Calculated results with some random noise added

HfO2 (hafnium oxide) (Pca2_1, orthorhombic), H_i–O_i center
functional: approximate hybrid DFT (HSE06)
association energy for neutral pair from neutral constituents (positive means attraction): 3.05 eV